monolayer PbI2 on Fe(110) / ML-r²SCAN+rVV10 with HSE06 band edges (remark: this method failed a lab check) / barrier height ΦBn 0.66 eV
1L-antimonene on a W(110) electrode / ML-r²SCAN+rVV10 with HSE06 band edges (remark: this method failed a lab check) / barrier height ΦBn 0.88 eV